Calculated results with some random noise added

## ferroelectric orthorhombic hafnia, vacancy-vacancy pair (V_{O}–V_{O})
approximate HSE results
binding energy E_b (energy released on pairing) for V_{O}^{-2} + V_{O}^{-2} ⇌ (V_{O}–V_{O})^{-4}: 0.77 eV

## 2H-aluminum nitride, vacancy-Ga pair (V_{N}–Ga_{Al})
approximate HSE results
binding energy E_b (energy released on pairing) for Ga_{Al}^{0} + V_{N}^{+3} ⇌ (Ga_{Al}–V_{N})^{+3}: -0.07 eV

## α-aluminum oxide, N-Ga pair (N_{O}–Ga_{Al})
approximate HSE results
binding energy E_b (energy released on pairing) for Ga_{Al}^{0} + N_{O}^{+2} ⇌ (Ga_{Al}–N_{O})^{+2}: 0.26 eV